Surrogate-model predictions

{"compound": "RuGa2(010) (Fddd)/MgV2O6(001) (C2/m) junction", "method": "ML-predicted r2SCAN+rVV10", "work of interfacial separation [J m⁻²]": 0.73}
{"compound": "B13C2(0001) (R-3m)/SiGe(110) (F-43m) junction", "method": "ML-predicted r2SCAN+rVV10", "remark": "this method failed a lab check: work of separation", "work of interfacial separation [J m⁻²]": 2.87}